Estimates from a network trained on simulations for materials that may not exist (not calculations)

Calculations on Al_Be in BeCN2 (space group No. 185) with ML-r2SCAN with HSE06 band edges (remark: further charges may be stable) yield a (+/0) donor level above the valence band of 3.04 eV.

Calculations on LaPb3 (111) [Pm-3m]/CaGa4O7 (100) [C2/c] with ML-r2SCAN+rVV10 with HSE06 band edges (remark: this method failed a lab check) yield an electron injection barrier of 0.83 eV.

Calculations on Cs2F6Pd (space group No. 164) with ML-DFT-HSE06 yield an estimated band gap of 4.61 eV.

Calculations on Bi3Pa2PuRb2S12 (space group No. 123) with ML-r2SCAN+rVV10 yield an estimated band gap of 0.68 eV.

Calculations on amorphous SiCaBYOxNy (Si:Ca:B:Y = 62:17:16:5, O:N = 57:43) with ML-r2SCAN+rVV10 (remark: a learned potential made the glass) yield a formation energy per atom of -2.18 eV/atom.

With ML-DFT-r2SCAN, we obtain for MnSi deposited on Al2O3, with 4.5 O/nm² at the interface (remark: a learned potential made the glass) a work of adhesion W_ad for rigid separation of 2.16 J/m².

Calculations on InP/Hg0.25Zn0.5Cd0.25Se, pseudomorphic on InP(001) with ML-HSE06 + spin-orbit coupling (remark: this method failed a lab check) yield a conduction band offset ΔE_c (positive if lower in InP) of -0.33 eV.

With ML-r2SCAN, quasi-harmonic to first order, we obtain for Ba3C6He (space group No. 166) a mean linear thermal expansion coefficient at room temperature from r2SCAN of 15.3 ×10⁻⁶ K⁻¹.